Compound  Method  Remark  Result
amorphous hafnium zirconium lanthanum oxynitride (Zr/(Hf+Zr+La) = 0.31, La/(Hf+Zr+La) = 0.22, N/(N+O) = 0.18)  ML-r2SCAN meta-GGA  a learned potential made the glass  static dielectric constant ε<sub>0</sub> 23.7
monolayer MoSSe (S side down) on Ni(111)  ML-r2SCAN+rVV10  -  W<sub>ad</sub> (unrelaxed) 1.48 J/m^2